Surrogate-model predictions

At the surrogate r2SCAN+rVV10 level, Fm-3m ThN(100) on Pm-3m CoGa(110) shows a work of interfacial separation of 2.4 J/m^2.